These calculated values have been blurred a little, so none is exact.

We report the approximate HSE06 transition level above valence band (+1/0) for Sn on Si's site next to interstitial N in diamond cubic Si (Fd-3m) as 1.1 eV.
This section concerns tin occupying Ge or Si lattice sites at the interface of germanium on (001)-oriented silicon (1.69×10¹⁴/cm²), whose segregation energy (from the interior of Ge) in approximate HSE06 is about -0.01 eV.
Within approximate r²SCAN, the migration barrier (in all three dimensions) for Sn migration by the vacancy mechanism in ZnTe (F-43m, zinc-blende, on Zn's site, paired with a vacancy of Zn, charge 0) comes to 1.8 eV.
Turning to Re(0001) on Sr-ended SrHfO3(101) (orthorhombic perovskite structure) (remark: this method failed a lab check: a work of adhesion's change between two substrates), the approximate r²SCAN+rVV10 work of separation amounts to about 1.1 J/m².
Approximate r²SCAN+rVV10 with HSE06 band edges | cubic ZnTe(110) covered by hexagonal MoSe2(0001) | conduction offset (film less substrate) | about -0.3 eV
Applied to a pair made of an Al atom occupying a Zn lattice site and an Al atom occupying a Zn lattice site in zinc blende ZnS (No. 216), approximate r²SCAN gives the transition level above valence band (+2/0) as about 2.4 eV.
The approximate HSE06 data give the binding energy (positive if they attract) (Si_Hf(+1) + Ti_Hf(0) → Si_Hf–Ti_Hf(+1)) for a pair made of a Si atom occupying a Hf lattice site and a Ti atom occupying a Hf lattice site in ferroelectric orthorhombic HfO2 as 0.5 eV.
For Fd-3m Bi2Sn2O7(110) on F-43m ZnTe(110), approximate r²SCAN+rVV10 with HSE06 band edges gives the valence offset (film less substrate) as about -2.26 eV.
For the migration barrier (in all three dimensions) for Pd_i diffusion in 3C-SiC (q = 0), the approximate HSE06 value is about 2.40 eV.
We report the approximate HSE06 energy relative to the main interface site (in place of Si, in the second atomic layer of Si) for Pb in place of Ge or Si at the interface of Si on Si0.75Ge0.25(001) (1.66×10¹⁴ per cm²) (remark: the alloy is an ordered stand-in) as 0.03 eV.
With exchange and correlation described by approximate r²SCAN+rVV10 with HSE06 band edges, the valence offset (film less substrate) for rhombohedral RbNdS2(10-14) covered by monoclinic SrBi2O4(100) (remark: 4f levels left out) is -0.46 eV.
Entry for a pair made of a Hf atom occupying a La lattice site and a Zr atom occupying a La lattice site in hexagonal La2O3 (No. 164): approximate HSE06 metastable transition level below conduction band (+2/+1) = about 0.9 eV.
For a pair made of a Ti atom occupying a Hf lattice site and an O interstitial in monoclinic HfO2, the transition level above valence band (-2/-3) expected from approximate PBE0 is about 3.96 eV.
Approximate r²SCAN migration barrier (in all three dimensions) for vacancy-assisted diffusion of substitutional Co on Ir sites in fcc Ir: about 1.82 eV.
For reference, the approximate HSE06 transition level below conduction band (0/-1) for a pair made of a Ti atom occupying a Si lattice site and a vacancy on the Si sublattice in β-Si3N4 (remark: Ti_Si–v_Si(0) can rearrange into a lower defect; the host may rearrange around Ti_Si–v_Si(0); the host may rearrange around Ti_Si–v_Si(-1); Ti_Si–v_Si can rearrange into a lower defect) is about 4.05 eV.
The approximate HSE06 prediction for the segregation energy (from the interior of Ge) of As substituting for Ge or Si at the interface between Si0.5Ge0.5 and the Ge(001) substrate (1.55×10¹⁴/cm²) (remark: the alloy is an ordered stand-in) is about -0.10 eV.
The approximate HSE06 + spin-orbit coupling functional places the segregation energy from the bulk for Al for Si in plane 2 (site 4, with 4 Si as neighbours) at a contact of amorphous Pt0.50Si0.50 on Si, sample 2 at about -0.7 eV.
